Machine-learning estimates, not calculations

Calculations on rhenium at the hafnium position paired with an oxygen self-interstitial in monoclinic HfO₂ with surrogate DFT-HSE06 (remark: shallow levels aren't counted) yield a charge-state transition level (3+/+) referenced to the VBM of 1.52 eV.
With ML-predicted DFT-HSE06, we obtain for aluminum at the silicon position paired with a nickel interstitial in 4H-SiC a complex binding energy ((Al_Si-Niᵢ)[+] from Al_Si[-] + Niᵢ[2+], positive = bound) of 1.36 eV.